These calculated values have been blurred a little, so none is exact

[approximate HSE06] silicon, hydrogen interstitial beside indium replacing a silicon atom: binding energy evaluated at mid-gap = 1.15 eV
[approximate HSE06] zinc-blende GaAs, nearest-neighbour configuration of the Si_As substitutional defect and the S_As substitutional defect: binding energy (positive if they attract) (Fermi level at the conduction band's bottom) = 0.28 eV
[approximate HSE06] fluorite CaF2, single Na atom replacing Ca immediately neighbouring interstitial F: +1/0 charge-state transition energy above the VBM = 0.96 eV
[approximate r2SCAN] Sc2O3 (space group Ia-3), Zr migration by the interstitial mechanism, bixbyite, charge +4: energy barrier for diffusion (excluding formation) (in all three dimensions) = 2.76 eV
[approximate HSE06] wurtzite GaN (space group P63mc), complex of the P-on-N substitution and the N monovacancy at nearest-neighbour separation: binding energy of the pair in charge state 0 = 1.1 eV
[approximate HSE06] wurtzite BeO, complex of B replacing a Be atom and a F_O substitution (remark: B_Be–F_O can rearrange into a lower defect): -1/-2 level, VBM-referenced = 7.35 eV
[approximate HSE06] anatase TiO2 (space group I41/amd), Y on Ti's site next to Y on Ti's site (remark: the host may rearrange around Y_Ti–Y_Ti(+2); the host may rearrange around Y_Ti–Y_Ti(+1)): transition level above valence band (+2/+1) = 0.99 eV
[approximate HSE06] SiC (space group F-43m), interstitial titanium diffusion, 3C, charge +4: migration barrier (in all three dimensions) = 3.61 eV
[approximate HSE06] monoclinic ZrO2 (space group P21/c), N replacing an O atom next to Ti in place of one Zr atom: transition level for +3/+2 relative to the VBM = 1.71 eV
[approximate HSE06] BN (space group F-43m), single H interstitial as a nearest neighbour of the S_N substitutional defect: binding energy (attraction positive) for S_N(+1) + H_i(-1) → S_N–H_i(0) = 1.86 eV
[approximate HSE06] wurtzite AlN (space group P63mc), empty Al lattice site and Mg on the Al sublattice on neighbouring sites (remark: Mg_Al–v_Al can rearrange into a lower defect; v_Al can rearrange into a lower defect): binding energy, neutral complex from neutral partners = 0.96 eV
[approximate HSE06] germanium, Sb substituting for Ge paired with Sb on the Ge sublattice at nearest-neighbour distance: binding energy (positive if they attract) (Fermi level at mid-gap) = -0.46 eV